Machine-learning estimates, not calculations

At the surrogate r2SCAN+rVV10 level, ZnCl2(100) with a Fe(110) overlayer (remark: this method failed a lab check: work of separation) shows a work of separation of 1.07 J/m².

According to surrogate r2SCAN+rVV10, the interface between NiAl(110) and NiGe(210) (remark: this method has passed no lab check, and failed one on pairs that react) has a work of separation of 2.29 J/m².